Values estimated by a neural network for real and hypothetical materials.

We ran ML-r²SCAN+rVV10 with HSE06 band edges on a film of TbAsO4(100) (I41/amd) on As2Se3(010) (P21/c) (remark: 4f levels left out) and found that its valence band offset of the film with respect to the substrate is -3.08 eV.

We ran ML-r²SCAN+rVV10 with HSE06 band edges on 1L-PdS2 in contact with graphite (remark: this method failed a lab check) and found that its n-SBH is 0.65 eV.

We ran an ML model of a dielectric-dependent hybrid + SOC on the β-Al1.25Ga0.75O3/β-Al0.5In0.25Ga1.25O3 heterojunction, pseudomorphic on β-AlGaO3(010) (remark: this method failed a lab check) and found that its valence band offset of the first layer with respect to the second layer is -0.22 eV.

We ran ML-r²SCAN, quasi-harmonic to first order on Os15PdGe16 [R3] and found that its direction-averaged linear expansion coefficient α_L(300 K) computed with the r2SCAN functional is 5.4 10⁻⁶/K.

We ran ML-r²SCAN with HSE06 band edges on Sc5Pb3 on H-terminated diamond(001) (remark: this method failed a lab check) and found that its n-SBH is 4.65 eV.

When O-site N in Lu2 O5 Si1 [C2/c, No. 15] is calculated with ML-DD-RSH-CAM (remark: further charges may be stable), the (0/-) CTL above the VBM is 3.95 eV.

We ran ML-r²SCAN with HSE06 band edges on YAu on AlN(000-1) (remark: this method failed a lab check) and found that its n-SBH is 2.08 eV.

We ran ML-r²SCAN+rVV10 on the Hf_Te + Te_Hf antisite pair in Hf1 Na2 Te3 [R-3, No. 148] (charge: 0) and found that its antisite pair formation energy (nearby sites) is 6.51 eV.

We ran ML-r2SCAN meta-GGA on Ba3 Ga11 [P21/m, No. 11] and found that its rigidity modulus is 29.4 GPa.

When TiTe2(0001) (P-3m1) on BaZrO3(100) (Pm-3m) is calculated with ML-r²SCAN+rVV10 (remark: this method failed a lab check), the interface separation energy is 0.44 J/m^2.

We ran ML-r²SCAN+rVV10 on As2 O6 Rb2 Sn1 [P-3m1, No. 164] and found that its estimated electronic band gap is 3.15 eV.

We ran ML-r²SCAN+rVV10 with HSE06 band edges on MoN(10-10) (P63mc) on top of MgPdF6(01-12) (R-3) (remark: this method failed a lab check) and found that its n-SBH is 0.89 eV.

When Ca3 O32 Sr9 V8 [P1, No. 1] is calculated with ML-r2SCAN meta-GGA, the conduction-band effective mass is 14.3 m0.

When B2 La3 N3 Ru2 [I4/mmm, No. 139] is calculated with ML-r2SCAN meta-GGA, the rigidity modulus is 68 GPa.

When Ga1 Ir1 Nb1 Ti1 [F-43m, No. 216] is calculated with ML-r2SCAN meta-GGA, the formation enthalpy is -0.62 eV/atom.

When a film of KNbO3(010) (Amm2) on Ba2TiO4(10-1) (P21/c) is calculated with ML-r²SCAN+rVV10 with HSE06 band edges, the valence band offset of the film with respect to the substrate is -0.29 eV.